Au₃HPt (R3m, #160) by ML-r2SCAN => estimated VBM–CBM gap 0.00 eV